BaCe2O4 (Cmcm), (130) surface; ML-r²SCAN; electron work function: 1.89 eV
Ti₂Ir₄CoAl (R3̄m, rhombohedral), (101̄4) facet; ML-r²SCAN; electron work function: 4.34 eV